Output of a DFT surrogate for known or invented materials (not simulated directly):

ML-DD-RSH-CAM run on InNbO4 (indium niobate) in P2/c, No. 13, substitutional Ti on the In site (TiIn) (remark: further charges may be stable) finished: (0/−1) thermodynamic transition level above the valence band edge = 5.17 eV
ML-r2SCAN meta-GGA run on Ni5Ga3 contact on GaAs(001) finished: interfacial energy = 1.09 J/m^2
ML-r²SCAN+D3 run on amorphous As20Sb13Se67 (remark: a learned potential made the glass) finished: energy of formation (E_form) = -0.04 eV/atom
ML-r2SCAN meta-GGA run on NiCr7Te14 in P-3, No. 147 finished: estimated bandgap energy = 0.00 eV